Estimates, from a fitted model

# ML-estimated atomic volume Ω [Å³]; ML-estimated volume modulus [GPa]; ML-estimated total thermal conductivity [W/m·K]; ML-estimated T_m [kelvins]
AgGe2Re: 16.76, 130, 9.1, 1210
As3NdO9: 13.35, 80, 3.38, 1271
hexagonal Co2Er3La [No. 191]: 23.9, 51, 2.24, 1071
BBe2F2KS3: 17.56, 28, 2.70, 1027
Ca3Be2P2H4CO14: 10.16, 72, 1.55, 1186
As2Fe2PbO8F2: 13.01, 80, 2.43, 1153
BCl20Rb3Zr7: 25.8, 23, 1.01, 923
AlLuSeO6: 11.01, 160, 5.0, 1590
Na3GaH6: 12.68, 19, 2.27, 583
Br2Ga2O5Sr3: 17.71, 72, 2.22, 1533
Br2LiO8V: 13.85, 26, 1.40, 555
Ge6Ho4Zn5: 19.19, 80, 15.3, 1413
tetragonal Li2O8P3 [No. 100]: 11.70, 40, 2.52, 917
orthorhombic BaF2KO3Y [No. 70]: 16.75, 67, 2.17, 1488
BaCGe3O9: 13.72, 80, 1.83, 1351
C6Co23: 9.76, 220, 15.7, 1370
Cu2La2Zn: 23.1, 52, 9.3, 945
KLiMoO4: 16.47, 27, 1.95, 1036
CaSc2Se4: 23.8, 65, 2.17, 1705
monoclinic CaF5Ga [No. 15]: 13.87, 63, 3.63, 1232
Au3Si4Y2: 18.14, 120, 20.3, 1533
monoclinic BrCuO6PrSe2 [No. 14]: 16.66, 39, 1.73, 1085
Ag5Ca: 20.1, 76, 107, 1145
CuMnNa2O4: 10.81, 100, 3.77, 1346
V0.95Fe0.05O2: 10.57, 180, 3.42, 1636
Dy2Zn2GeO7: 12.47, 140, 3.08, 1825
GeK3Si4: 27.8, 24, 1.84, 967
H4WCl6O [C2/c]: 18.15, 13, 1.41, 388
BiCl2F6KO: 18.09, 21, 0.60, 479
EuLiV4O12: 13.10, 90, 2.68, 1300
Cr3Gd2O12: 15.02, 57, 2.78, 1254
Sr2In5P5: 25.5, 59, 3.45, 1263